| Compound | Functional | Remark | Result |
|---|---|---|---|
| a-Zr0.56Al0.44O0.35N0.95 | ML-r2SCAN with HSE06's shift | a learned potential made the glass; this method failed a lab check | predicted Tauc-plot optical bandgap 3.08 eV |
| largely disordered GaY on amorphous HfO2 with 2 O/nm² between them | ML-r²SCAN | a learned potential made the glass | W_sep (unrelaxed) 3.64 J/m2 |